Estimates from a network trained on simulations (not simulated directly)

compound; functional; interfacial energy [J m-2]
La/InAs(001) contact; ML-r2SCAN meta-GGA; -3.9
Ti2AlN/diamond(111) contact; ML-r2SCAN meta-GGA; 1.0